Estimates, from a fitted model

For each compound: ML-estimated thermal conductivity λ [W/(m K)]; ML-estimated volume per atom [Å³ per atom]
BaSiIn2S6, 0.77 24.3
SrMg2As2, 5.8 25.0
Mg0.7Zn0.3Te, 3.66 31.5
KCeTe4 (P4/nbm), 0.96 35.3
GdLaCuO, 8.6 20.9
Si0.3021Ge0.7049S2, 3.09 23.8
TlZn3Cu2Sb3S5, 0.96 22.4
YbTl3, 36.7 26.4
Bi3BaLiMnO8, 0.99 14.34
Y0.11Hf0.89O1.926, 2.94 11.66
NaNiSb, 15.2 21.5
SmBN2, 4.93 11.90
LiEr0.27Lu0.73F4, 3.62 11.68
IrGe2, 18.0 16.71
Pr2Zr2P2IrO14, 2.48 13.41
CaSnSe3 (P63/mmc), 0.97 27.0
CoGa0.99Al0.01TeO6 (P42nm), 10.8 10.07
CsLi2F3, 1.25 15.17
VZr10Sb5, 3.47 21.6
RbBiBr4, 0.308 36.5
MnNi0.55Cu1.45Sb, 18.1 14.86
Ba9Sb6As2Se21, 0.498 30.6
Ce0.6Gd0.4B6, 24.4 9.98
SnCuS2 (R3m), 1.36 20.9
NaCd4Sb3, 0.97 28.3
Mg2Ge0.25Si0.75, 4.02 21.4
Ti4Fe2O11, 5.0 11.41
BaK2SnS4, 1.13 28.7
Zr1.12Pt0.0196Ir0.9604Sn0.9, 5.4 19.12
NiGe2O5, 7.5 10.42
NaOSeTm, 3.07 18.60
Mg0.83Sr0.17F2, 4.30 11.80